Output of a DFT surrogate.

We ran ML-r2SCAN on the amorphous SiO2/HfO2 interface modified by an oxide layer of 50 at.% B and 50 at.% W on a cation basis (remark: a learned potential made the glass; this method failed a lab check; the HfO2 is largely crystalline) and found that its threshold shift is -0.211 V. When Mg2SbBO6 (space group Pnma) is calculated with ML-r2SCAN, the hole mass is 5.3 m_e.